Surrogate-model predictions

| compound | functional | work per unit area to separate the interface into two free surfaces [J/m^2] |
|---|---|---|
| Zr3AlN(001)/Ta2C(01-11) junction | ML-r2SCAN+rVV10 | 3.53 |
| Fm-3m PbS(110) on F-43m LuNiSb(110) | ML-r2SCAN+rVV10 | 2.13 |